# Estimates from a network trained on simulations for possibly hypothetical materials (not first-principles results)

crystal & symmetry & case & method & remark & result \\
\hline
CaMnO$_{2}$ & Pmmn, No. 59 & neutral oxygen vacancy (VO), O-rich & ML-DFT-PBEsol & - & formation energy 5.7 eV \\
monolayer PbI2 on Pt(100) & - & - & ML-r²SCAN+rVV10 with HSE06 band edges & this method failed a lab check & barrier height Φ$_{Bn}$ 0.9 eV \\
Ga2SiS & I-42d & - & ML-r²SCAN+rVV10 & without LO-TO splitting & highest optical phonon frequency at Γ 412 cm-1 \\
amorphous Zr$_{0.73}$Pb$_{0.27}$O$_{x}$ & - & - & ML-r²SCAN+rVV10 & a learned potential made the glass & dens. 6.2 g cm⁻³ \\
Gd2MnV2O8 & P-1 & - & ML-r²SCAN+U & - & hole effective mass 9 m₀ \\
Cd8SbAs7 & F-43m & - & ML-r²SCAN+rVV10 & - & α$_{V}$/3 at 300 K 6 ppm/°C \\
Nb$_{2}$P$_{6}$Rh$_{3}$W & R3m, No. 160 & - & ML-DFT (r2SCAN) & - & formation energy per atom -0.7 eV per atom \\
NaMnIO$_{6}$ & P312, No. 149 & - & ML-hybrid DFT (HSE06) & - & ε$_{inf}$ 3.7 \\
Sr$_{2}$Bi$_{2}$S$_{5}$ & Pnma, No. 62 & - & ML-r²SCAN+rVV10 & - & hole effective mass 0.9 m₀ \\
Cs$_{2}$CdSnSe$_{4}$ & C2/c, No. 15 & for T = 300 K & ML-r²SCAN+rVV10 & - & isotope-pure lattice thermal conductivity (LTC) 0.29 W/(m·K) \\
Ta4Fe5Rh & C2/m & (010) surface & an ML model of the study of adsorption in HSE06 (starting from r²SCAN's structures) & - & HSE06 adsorption energy of O -2.3 eV \\
Be$_{2}$AlO$_{2}$(BO$_{3}$) & Imma, No. 74 & (110) surface & ML-DFT (r2SCAN) & - & E$_{vac}$ − E$_{VBM}$ 6.7 eV \\
amorphous Co–Ni–Zr–Nb (48 at.% Co, 30 at.% Ni, 14 at.% Zr and 8 at.% Nb) & - & - & ML-DFT (r2SCAN) & a learned potential made the glass & dens. 8.5 g cm⁻³ \\
Mg$_{3}$Sc$_{6}$Hf$_{2}$Te$_{16}$ & R3m, No. 160 & temperature: 300 & ML-r²SCAN+rVV10 & - & isotopically pure average lattice thermal conductivity at 300 K (r2SCAN, BTE) 2.4 W/(m·K) \\
ScMoN & P4/nmm, No. 129 & - & ML-DFT (r2SCAN) & - & estimated band gap E$_{g}$ 0.0 eV \\
KAuF$_{3}$ & P4/mbm, No. 127 & - & ML-DFT (r2SCAN) & - & r2SCAN high-frequency relative permittivity 4.9 \\
Cu$_{3}$GeS$_{4}$ & I$\bar{4}$2m, No. 121 & neutral sulfur vacancy (VS), S-rich & ML-r²SCAN+rVV10 & - & formation energy 1.9 eV \\
1L BiOBr on a TaN(110) electrode & - & - & ML-r²SCAN+rVV10 & - & unrelaxed work of separation W$_{sep}$ 1.6 J/m² \\
Al$_{0.75}$Ga$_{0.25}$As$_{0.1875}$Sb$_{0.8125}$/Ga$_{0.1875}$Al$_{0.8125}$As, coherently strained to (001)-oriented InP & - & - & ML-HSE06 + spin-orbit coupling & this method failed a lab check & conduction-band offset (Al$_{0.8125}$Ga$_{0.1875}$As minus Al$_{0.75}$Ga$_{0.25}$As$_{0.1875}$Sb$_{0.8125}$) -0.3 eV \\
Cmcm ZrGe2(001) on R-3m BaNiF6(10-10) & - & - & ML-r²SCAN+rVV10 with HSE06 band edges & this method failed a lab check & barrier height Φ$_{Bn}$ 0.5 eV \\
amorphous Ga–Ge–S (17 at.% Ga, 17 at.% Ge and 66 at.% S) & - & - & ML-r²SCAN+rVV10 & a learned potential made the glass & modulus of elasticity in tension 23 GPa \\
Ba$_{2}$Sr$_{2}$Sb$_{2}$Se & I$\bar{4}$2d, No. 122 & - & ML-r²SCAN+rVV10 & - & estimated band gap E$_{g}$ 1.3 eV \\
CrGe$_{4}$WO$_{14}$ & R3m, No. 160 & - & ML-r²SCAN+rVV10 & without LO-TO splitting & highest optical phonon frequency at Γ 1025 cm-1 \\
Rb2BaCe6 & P-3m1 & - & ML-hybrid DFT (HSE06) & - & estimated band gap E$_{g}$ 0.0 eV \\